Surrogate-model predictions

When Cmcm YGe(001) on I4/mcm TiSb2(101) is calculated with ML-estimated r2SCAN+rVV10, the W_sep is 1.5 J m-2.

We ran ML-estimated r2SCAN+rVV10 on a Cmcm tantalum monoboride (111)/F4̄3m cadmium telluride (111)B junction (remark: this method failed a lab check: work of separation) and found that its W_sep is 1.54 J m-2.

When a R3̄m Bi₄Se₃(0001)/Pnma zirconium monogermanide (010) junction is calculated with ML-estimated r2SCAN+rVV10, the W_sep is 1.36 J m-2.

When Im-3m Nb(110) on I-4 Zr3Te(110) is calculated with ML-estimated r2SCAN+rVV10, the W_sep is 3.79 J m-2.

We ran ML-estimated r2SCAN+rVV10 on an I4₁/amd molybdenum monoboride (001)/Pm3̄m BaNbO₃(100) junction and found that its W_sep is 2.19 J m-2.

When a Pm3̄m TbZn(111)/P6₃mc cadmium selenide (0001)B junction is calculated with ML-estimated r2SCAN+rVV10 (remark: this method failed a lab check: work of separation), the W_sep is 2.46 J m-2.

When a Fd3̄m silicon(110)/Fm3̄m sodium bromide (100) junction is calculated with ML-estimated r2SCAN+rVV10, the W_sep is 0.23 J m-2.

When an Im3̄m cesium(100)/Fm3̄m zirconia(111) junction is calculated with ML-estimated r2SCAN+rVV10 (remark: this method failed a lab check: work of separation), the W_sep is 0.58 J m-2.

When I4/m Ta4N5(100) on P63/mmc Ru(0001) is calculated with ML-estimated r2SCAN+rVV10, the W_sep is 3.35 J m-2.

When a Pm3̄m yttrium hexaboride (111)/Pm3̄m scandium trialuminide (111) junction is calculated with ML-estimated r2SCAN+rVV10, the W_sep is 3 J m-2.

When a Pnma platinum silicide (011)/P4/mmm FeNi(101) junction is calculated with ML-estimated r2SCAN+rVV10, the W_sep is 3.21 J m-2.

When Fm-3m YB12(100) on R-3m Bi3Se4(0001) is calculated with ML-estimated r2SCAN+rVV10, the W_sep is 1.34 J m-2.

We ran ML-estimated r2SCAN+rVV10 on platinum(111) in contact with Ta-ended tungsten carbide-structured tantalum nitride (0001) (remark: this method has passed no lab check, and failed one on pairs that react) and found that its W_sep is 6.36 J m-2.

We ran ML-estimated r2SCAN+rVV10 on a Fm3̄m lead sulfide (100)/P6₃mc indium nitride (112̄0) junction and found that its W_sep is 1.75 J m-2.

We ran ML-estimated r2SCAN+rVV10 on Pm-3m YZn(100) on I-42d ZnGeAs2(100) (remark: this method failed a lab check: work of separation) and found that its W_sep is 2.6 J m-2.

We ran ML-estimated r2SCAN+rVV10 on a Pm3̄m cobalt aluminide (110)/Pnma cesium lead bromide (010) junction (remark: this method failed a lab check: work of separation) and found that its W_sep is 0.88 J m-2.

We ran ML-estimated r2SCAN+rVV10 on a P2₁3 cobalt monosilicide (110)/Pa3̄ zinc diselenide (110) junction (remark: this method failed a lab check: work of separation) and found that its W_sep is 1.28 J m-2.

We ran ML-estimated r2SCAN+rVV10 on a Fd3̄m LaPt₂(110)/Pnma bismuth sulfide (100) junction (remark: this method failed a lab check: work of separation) and found that its W_sep is 1.53 J m-2.

We ran ML-estimated r2SCAN+rVV10 on a P6₃/m Ti₃Se₄(101̄0)/Pm3̄m cesium chloride (110) junction (remark: this method failed a lab check: work of separation) and found that its W_sep is 0.65 J m-2.

We ran ML-estimated r2SCAN+rVV10 on Pnma Ni2Ge(100) on R-3m PdCoO2(0001) and found that its W_sep is 4.16 J m-2.

When a Fm3̄m aluminum(110)/Pnma lanthanum indate (110) junction is calculated with ML-estimated r2SCAN+rVV10 (remark: this method failed a lab check: work of separation), the W_sep is 1.68 J m-2.

We ran ML-estimated r2SCAN+rVV10 on Pt(111) on Ta-ended Ta2N(10−11) (ε-Fe2N structure) (remark: this method has passed no lab check, and failed one on pairs that react) and found that its W_sep is 5.74 J m-2.

When a P3̄m1 tantalum hemicarbide (011̄1)/I4̄ Zr₃Te(101) junction is calculated with ML-estimated r2SCAN+rVV10, the W_sep is 3.17 J m-2.

We ran ML-estimated r2SCAN+rVV10 on sodium(110) in contact with dinickel silicide (100) (remark: this method has passed no lab check, and failed one on pairs that react) and found that its W_sep is 1.57 J m-2.